# Properties predicted by machine learning (not first-principles results)

- RbHoSe<sub>2</sub>(0001)/ZrSiO<sub>4</sub>(110): ML-r²SCAN+rVV10 interface dipole -1.80 eV
- Cm B4C(010) on Cc Cu2GeS3(010): ML-r²SCAN+rVV10 interface dipole -0.59 eV
- Pm-3m NiAl(110) on Pmc21 AlGaN2(010) [wurtzite (10-10)]: ML-r²SCAN+rVV10 interface dipole 0.43 eV
- InAs(110)/SrN<sub>6</sub>(001), coincidence cell 2: ML-r²SCAN+rVV10 interface dipole -0.16 eV
- ScTaO<sub>4</sub>(010)/HgCdO<sub>2</sub>(11-1): ML-r²SCAN+rVV10 interface dipole 0.89 eV
- Ba<sub>3</sub>SnO(110)/MgO(100): ML-r²SCAN+rVV10 interface dipole 0.05 eV
- CaGe<sub>2</sub>O<sub>5</sub>(100)/CdCN<sub>2</sub>(01-12): ML-r²SCAN+rVV10 interface dipole 0.75 eV
- TiS<sub>2</sub>(0001)/Ca<sub>3</sub>BN<sub>3</sub>(110): ML-r²SCAN+rVV10 interface dipole 3.06 eV
- NiSi<sub>2</sub>(111)/trigonal Pr<sub>2</sub>O<sub>3</sub>(0001), coincidence cell 2: ML-r²SCAN+rVV10 interface dipole 1.61 eV
- GdNbO<sub>4</sub>(110)/MgTe(11-20): ML-r²SCAN+rVV10 interface dipole -2.27 eV
- ZnTe(110)/Ho<sub>2</sub>O<sub>2</sub>Se(0001): ML-r²SCAN+rVV10 interface dipole 0.74 eV
- BiCuS<sub>2</sub>(001)/WS<sub>2</sub>(0001): ML-r²SCAN+rVV10 interface dipole 0.10 eV